The following values are all machine-learning estimates of the named functional's results, rather than calculations or measurements. Some random noise has been added.

The entry for a nearest-neighbor Zr_{Si}–Hf_{i} pair in Si records the surrogate HSE06 E_b (neutral defects, energy cost of separating the pair) as 1.5 eV.
Q: What is the surrogate r2SCAN dopant segregation energy for Cl at an interstitial site at the interface of SiGe (001) with an overlayer of a-Ti0.8Si0.2O2 (remark: an idealized interface; a learned potential made the glass)? A: about -2.0 eV.
According to surrogate r²SCAN+rVV10, the relaxed separation energy per unit area for Cr (110) on N-terminated TaN (0001) (tungsten carbide type) with S at 3.4 atoms per nm² between them (remark: this method has passed no lab check, and failed one on pairs that react) equals 2.1 J/m².
The value we adopt for the surrogate HSE06 defect binding energy (pair and separate parts all uncharged, positive means bound) of an empty S lattice site and the Cu-on-Mo substitution in adjacent positions in the monolayer MoS2 lattice is about 2.14 eV.
Surrogate r2SCAN interface segregation energy for the Zn-on-Ge substitution at the interface that Ge (001) forms with a-Al0.8Y0.2O1.5 (remark: an idealized interface; a learned potential made the glass): -0.47 eV.
System: the complex formed by a substitutional sodium atom and a substitutional strontium atom in elemental silicon-I; functional: surrogate HSE06; binding energy (positive if they attract) (between neutral defects): 2.92 eV.
Our surrogate HSE06 estimate of the binding energy for neutral pair from neutral constituents (energy released on pairing) for a complex of interstitial zinc and a zirconium vacancy in zircon-type O4SiZr is 10.2 eV.
If surrogate HSE06 is used for a single C interstitial bound to the Te3V complex in diamond cubic Si (Fd-3m) (remark: all defects neutral), the resulting incremental interstitial binding energy is about 1.46 eV.
